## N₂Re₃ in Cmcm, orthorhombic
ML-r2SCAN meta-GGA results
shear modulus: 213 GPa

## AlS₇VY₃ in P6₃, hexagonal
ML-r²SCAN and HSE06 results
high-frequency dielectric constant ε∞: 6.25

## AuSn/Si(111)
ML-r²SCAN with HSE06 band edges results
remark: this method failed a lab check
Schottky barrier to the conduction band: 0.71 eV

## Ag₂BaF₂SrTe₂ in P4mm, tetragonal, Sr-site Li
ML-HSE06 hybrid DFT results
remark: further charges may be stable
ε(0/-) − Ev: 0.03 eV

## (110)-oriented MnRu₃Ti₄ surface in P4/mmm, tetragonal
ML-r2SCAN meta-GGA results
WF: 4.49 eV

## Ge₃Se₄ in P1̄, triclinic
ML-r²SCAN+rVV10 results
average electron effective mass: 0.45 m_0

## amorphous Ta41Si32La27 oxide
an ML model of a learned potential results
dens.: 5.67 g/cc

## ScAu/AlN(0001)
ML-r2SCAN meta-GGA results
areal energy density of the interface: 1.37 J/m²

## Dy2ZnS4 in Pnma, (100) surface
ML-r2SCAN meta-GGA results
specific surface energy: 0.67 J/m²

## (301)-oriented La₆O₁₃Zn₄ surface in Ima2, orthorhombic
ML-r²SCAN+U results
ionisation energy: 4.64 eV

## Ca₂NiO₆Po in P2₁/c, monoclinic
ML-r²SCAN+U results
heat of formation: -2.02 eV atom⁻¹

## HoRuGa3 in Pm-3m, (100) surface
ML-r2SCAN meta-GGA results
specific surface energy: 1.52 J/m²